CeZr$_{2}$ScS$_{3}$O$_{3}$ [P6$_{3}$mc] was studied in ML-HSE (remark: without LO-TO splitting), where its highest Γ-point phonon frequency equals 605 1/cm.
Within ML-r²SCAN, Ba$_{2}$AmTaO$_{6}$ [I-4m2] is found to have a hole mass of 4.4 m_e.
KSrTiTaN$_{4}$ [P4/nmm] was studied in ML-r²SCAN, where its modulus of elasticity in shear equals 44.2 GPa.
a cobalt(0001) coating on tantalum pentoxide (110) (B-type pentoxide type) was studied in ML-r²SCAN+rVV10 with HSE06 band edges, where its Schottky barrier to the conduction band equals 1.75 eV.
Within ML-r²SCAN, Zn$_{9}$AgPd$_{7}$Ru$_{2}$Rh [R-3] is found to have an ω$_{p}$ of 3.96 eV.
Within ML-r²SCAN, the (110) surface of LaCuGa2 [Cmmm] is found to have a vacuum work function of 3.35 eV.
Within ML-HSE, Mn(SH)Br [Pmn21] is found to have an estimated band gap E$_{g}$ of 3.73 eV.
the β-Al$_{x}$In$_{1-x}$GaO$_{3}$ (x = 0.5)/β-(Al$_{x}$In$_{1-x}$)$_{2}$O$_{3}$ (x = 0.75) interface on β-Al$_{1.25}$In$_{0.5}$Ga$_{0.25}$O$_{3}$(−201) was studied in an ML model of a dielectric-dependent hybrid+SOC (remark: this method failed a lab check), where its conduction-band edge of β-Al$_{1.5}$In$_{0.5}$O$_{3}$ above that of β-Al$_{0.5}$In$_{0.5}$GaO$_{3}$ equals 0.86 eV.
Within ML-r²SCAN+rVV10 with HSE06 band edges, a tantalum(110) coating on zinc oxide (10−10) (wurtzite type) is found to have a Schottky barrier to the conduction band of -0.27 eV.
Within ML-HSE, CuTiPS$_{5}$ [P-1] is found to have an estimated band gap E$_{g}$ of 1.53 eV.
Ba$_{2}$N$_{7}$I [P2$_{1}$/m] (T = 300 K) was studied in ML-r²SCAN+rVV10, where its isotopically pure lattice thermal conductivity equals 1.19 W/mK.
Within ML-r²SCAN+rVV10, orthorhombic barium carbonate (001) on γ-Bi$_{2}$MoO$_{6}$(120) (remark: this method failed a lab check) is found to have an ideal work of separation (W$_{sep}$) of 0.68 J/m².
Mo2Co3B2 [C2/m] was studied in ML-r²SCAN, where its estimated band gap E$_{g}$ equals 0.00 eV.
amorphous B37Si33Ta30 oxynitride with 23% N was studied in ML-r²SCAN with HSE06's shift (remark: a learned potential made the glass; this method failed a lab check), where its estimated optical band gap (Tauc) equals 4.06 eV.
Cs7K3Ir3PbBr21 [Immm] was studied in ML-r²SCAN+rVV10, where its CBM effective mass equals 2.05 m_e.
a lanthanum(001) coating on titanium disilicide (111) (C54 structure) was studied in ML-r²SCAN+rVV10 (remark: this method failed a lab check), where its separation work equals 2.67 J/m².